Estimates, from a fitted model

ML-estimated polycrystalline Young's modulus [GPa]:
Ti₀.₂Ta₀.₈C: 524
C2/m CuGa: 130
Ti₂PdSi: 170
Yb0.92Fe4Sb9.09V2.91: 130
LiNiCdGe: 100
Sm₂Co₃Cu₆O₁₂: 130
Ba₀.₉₂Ni₄Sb₄.₉₂Sn₇.₀₈: 110
Al2Mo5Ge: 290
Cd₂InCuS₄: 57
Ti3Al1.012Pd0.088C1.8: 290
HfTi₃AlN: 240
InZr₂: 130
Fd3̄m Ho₀.₉₉₇₅B₀.₀₀₂₅: 65
ErPSe4: 41
CsCuF₃: 44
F₀.₁₂C₄.₈₈H₆O₄N₂: 19
Y₀.₉₉Ca₀.₀₁CrO₃: 260
Bi₂As₇: 66
LaFe₂PbN: 130
DyBr: 47
Sc(VB)₂: 330
Co3GaN: 240
Ta₀.₂₂V₀.₂₄Ni₀.₁₀₈Ti₀.₄₃₂C: 430
Nb0.6Mn2.4: 210
SrP₁₂: 48
Ce4Co1.4Mn0.6In0.986Ge4: 110
La3Be2Al3SiO13: 180
Zr₃SiC₂: 300
Mn2SnSi2: 180
P6₃/mmc Nb₁.₄Co₁.₆: 250
Im-3m Hf0.06Zr0.94: 74
CaZnCdB: 100